Estimates, from a fitted model

For each compound: ML-estimated lattice constant [Å]; ML-estimated Debye temperature [K]; ML-estimated thermal conductivity [W m⁻¹ K⁻¹]; ML-estimated enthalpy of formation ΔH_f [eV per atom]; ML-estimated melting point [kelvin]
Ga4Ge2DyW (space group No. 166) = 4.714, 290, 12.0, -0.33, 1208
OsAu3 (space group No. 225) = 5.137, 190, 24.6, 0.32, 1427
HoRu2P2 (space group No. 139) = 3.938, 370, 21.6, -1.1, 2124
filled skutterudite Co4YbP12 = 8.33, 590, 9.5, -0.58, 1555
Sc4S7P6 (space group No. 229) = 5.804, 360, 5.7, -1.2, 1366
Cu10Zn2Bi4S13 (space group No. 217) = 8.95, 230, 0.62, -0.39, 1036
Li0.17Co0.83O (space group No. 225) = 4.829, 500, 5.8, -1.4, 1683
LaSb0.9Bi0.1Te (space group No. 129) = 4.460, 220, 8.6, -1.4, 1745
NbSn (space group Im-3m) = 5.860, 300, 12.0, -0.23, 1756
Ba3Sc2O5Ti (space group No. 123) = 4.747, 330, 1.46, -2.9, 1955
Ca8Si30Ge16 (space group Pm-3n) = 9.51, 410, 11.4, -0.20, 1092
Sr4Tl2Cu2HgO10 (space group I4/mmm) = 4.126, 290, 1.70, -1.7, 1430
N13IrO6 (space group No. 226) = 10.84, 210, 3.54, 0.22, 364
Ti5Zr0.66Sb2.34 (space group No. 140) = 7.79, 270, 5.5, -0.59, 1880
BaInIO2 (space group I4/mmm) = 4.470, 220, 2.07, -2.2, 1490
Gd3Ru2C6 (space group No. 176) = 6.71, 370, 11.1, -0.33, 1972